Machine-learning estimates (not first-principles results):

orthorhombic Y3NTe3 (space group Imm2), tellurium on the nitrogen site (Te_N) / ML-DFT-HSE06 (remark: further charges may be stable) / donor level (1+/0) above Ev: 1.37 eV
hexagonal Y-Au-Sc compound YAuSc (space group P63/mmc) / ML-DFT-r2SCAN / estimated Eg: 0.00 eV
BaZnCr2O8 (space group R-3) / ML-DFT-HSE06 / estimated Eg: 4.06 eV
FeCo6Ga3 (space group P21/m), (10-2) surface / ML-RPBE / OH adsorption energy using the revised PBE functional of Hammer, Hansen and Nørskov: -0.12 eV
Ag2InGa2Si3P6 (space group Cm) / ML-DFT-r2SCAN / directionally averaged lattice thermal conductivity κl at 300 K for a monoisotopic composition (Peierls–Boltzmann equation, r2SCAN): 2.16 W m-1 K-1
AlAsSb (Sb content 18.75%)/InAlSb (In content 12.5%) heterojunction, (001) orientation, at the in-plane lattice constant of AlAs0.9375P0.0625 / ML-HSE06+SOC (remark: this method failed a lab check) / VBM of AlAs0.8125Sb0.1875 relative to In0.125Al0.875Sb: -1.01 eV
cubic Pt-Ag compound Pt3Ag (100) surface (space group Pm-3m) / ML-DFT-r2SCAN / surface energy σ: 1.71 J m⁻²
CaGa2P2 (space group P63/mmc), (10-10) surface, from the bulk band edges / ML-DFT-HSE06 / ionization potential (IP): 2.94 eV
Ca(111)/Ca3SiO(110) stack / ML-r2SCAN+rVV10 (remark: this method failed a lab check) / W_sep: 0.97 J m⁻²
orthorhombic chromium zirconium oxide Cr2ZrO8 (space group Pmn21) / ML-r2SCAN, with HSE06's ε∞ / total (electronic + ionic) dielectric constant: 12.5
cubic calcium yttrium arsenide Ca3YAs3 (space group P213) / ML-HSE06 with spin-orbit coupling / estimated Eg: 1.50 eV
hexagonal Sc3Au3Ge2B (space group P-62m) / ML-DFT-r2SCAN / compression modulus: 125 GPa
trigonal potassium niobium molybdenum oxide KNbMoO6 (0001) surface (space group P3), from the bulk band edges / ML-r2SCAN+U / ionization potential (IP): 6.06 eV
Cu2ZnSiSe4 (space group Pmn21), N on Se's site, in the growth that favours it most / ML-r2SCAN with HSE06 band edges (remark: further charges may be stable) / formation energy for EF in the middle of the band gap: 2.26 eV
orthorhombic Sr8Pb14I9Cl23 (space group Cmm2) / ML-r2SCAN+rVV10 / ΔEf: -1.71 eV/atom
GdGaO3(001) covered by Al(110) / ML-r2SCAN+rVV10 with HSE06 band edges (remark: this method failed a lab check; 4f levels left out) / n-type Schottky barrier height: 2.01 eV